# A fitted model's guesses for known or invented materials (not calculations)

[ML-r²SCAN] Y₃Ir on top of a-HfO₂, interfacial oxygen 7 nm⁻² (remark: a learned potential made the glass; this method failed a lab check): effective work function (EWF) = 3.33 eV
[ML-r²SCAN] IrRu on amorphous ZrO2 (remark: a learned potential made the glass; this method failed a lab check): effective work function (EWF) = 4.62 eV
[ML-r²SCAN] PtLa on amorphous Al2O3 with 2 O/nm² between them (remark: a learned potential made the glass; this method failed a lab check): effective work function (EWF) = 3.37 eV
[ML-r²SCAN] crystalline Zr3Nb on amorphous HfO2 (remark: a learned potential made the glass; this method failed a lab check): effective work function (EWF) = 3.59 eV
[ML-r²SCAN] Pt3Be on amorphous SiO2 (remark: a learned potential made the glass; this method failed a lab check): effective work function (EWF) = 5.00 eV
[ML-r²SCAN] crystalline tantalum carbide on top of a-Al₂O₃ (remark: a learned potential made the glass; this method failed a lab check): effective work function (EWF) = 3.80 eV
[ML-r²SCAN] Ga₃Ta on top of a-Al₂O₃ (remark: a learned potential made the glass; this method failed a lab check): effective work function (EWF) = 4.08 eV
[ML-r²SCAN] TaIn on top of a-ZrO₂ (remark: a learned potential made the glass; this method failed a lab check): effective work function (EWF) = 4.04 eV
[ML-r²SCAN] Ni₃La on top of a-SiO₂ (remark: a learned potential made the glass; this method failed a lab check): effective work function (EWF) = 3.30 eV
[ML-r²SCAN] Al₃Ba on top of a-HfSiO₄, interfacial oxygen 7 nm⁻² (remark: a learned potential made the glass; this method failed a lab check): effective work function (EWF) = 3.62 eV
[ML-r²SCAN] Ru₃V on top of a-HfO₂ (remark: a learned potential made the glass; this method failed a lab check): effective work function (EWF) = 4.21 eV
[ML-r²SCAN] V₃Sr on top of a-Al₂O₃ (remark: a learned potential made the glass; this method failed a lab check): effective work function (EWF) = 3.27 eV
[ML-r²SCAN] Zn3Cu on amorphous Al2O3 (remark: a learned potential made the glass; this method failed a lab check): effective work function (EWF) = 3.88 eV
[ML-r²SCAN] crystalline HfC on amorphous SiO2 (remark: a learned potential made the glass; this method failed a lab check): effective work function (EWF) = 4.30 eV
[ML-r²SCAN] Re₃Os on top of a-HfO₂, interfacial oxygen 7 nm⁻² (remark: a learned potential made the glass; this method failed a lab check): effective work function (EWF) = 4.97 eV
[ML-r²SCAN] crystalline V₃Ag on top of a-HfSiO₄ (remark: a learned potential made the glass; this method failed a lab check): effective work function (EWF) = 4.07 eV
[ML-r²SCAN] AgSr on top of a-Al₂O₃ (remark: a learned potential made the glass; this method failed a lab check): effective work function (EWF) = 3.28 eV
[ML-r²SCAN] Ti3Sn on amorphous Al2O3 (remark: a learned potential made the glass; this method failed a lab check): effective work function (EWF) = 3.86 eV
[ML-r²SCAN] crystalline VWC₂ on top of a-Al₂O₃, interfacial oxygen 7 nm⁻² (remark: a learned potential made the glass; this method failed a lab check): effective work function (EWF) = 4.88 eV
[ML-r²SCAN] crystalline W₃Ta on top of a-Al₂O₃, interfacial oxygen 7 nm⁻² (remark: a learned potential made the glass; this method failed a lab check): effective work function (EWF) = 4.73 eV
[ML-r²SCAN] AgW on top of a-HfO₂ (remark: a learned potential made the glass; this method failed a lab check): effective work function (EWF) = 3.86 eV
[ML-r²SCAN] Ni₃Be on top of a-HfO₂, interfacial oxygen 7 nm⁻² (remark: a learned potential made the glass; this method failed a lab check): effective work function (EWF) = 5.19 eV
[ML-r²SCAN] Mn₃W on top of a-ZrO₂ (remark: a learned potential made the glass; this method failed a lab check): effective work function (EWF) = 4.16 eV
[ML-r²SCAN] crystalline Ta₃Ni on top of a-Al₂O₃ (remark: a learned potential made the glass; this method failed a lab check): effective work function (EWF) = 4.01 eV
[ML-r²SCAN] Pt₃Ni on top of a-SiO₂ (remark: a learned potential made the glass; this method failed a lab check): effective work function (EWF) = 5.01 eV
[ML-r²SCAN] Co3Ta on amorphous HfO2 (remark: a learned potential made the glass; this method failed a lab check): effective work function (EWF) = 4.07 eV
[ML-r²SCAN] Sn3Lu on amorphous ZrO2 (remark: a learned potential made the glass; this method failed a lab check): effective work function (EWF) = 3.75 eV
[ML-r²SCAN] Co₃Mn on top of a-HfO₂ (remark: a learned potential made the glass; this method failed a lab check): effective work function (EWF) = 4.22 eV
[ML-r²SCAN] Co₃Pt on top of a-ZrO₂, interfacial oxygen 7 nm⁻² (remark: a learned potential made the glass; this method failed a lab check): effective work function (EWF) = 5.44 eV
[ML-r²SCAN] crystalline Hf₃TaC₄ on top of a-HfO₂ (remark: a learned potential made the glass; this method failed a lab check): effective work function (EWF) = 4.08 eV
[ML-r²SCAN] Y₃Co on top of a-HfO₂ (remark: a learned potential made the glass; this method failed a lab check): effective work function (EWF) = 3.28 eV
[ML-r²SCAN] MgW on amorphous HfO2 (remark: a learned potential made the glass; this method failed a lab check): effective work function (EWF) = 3.31 eV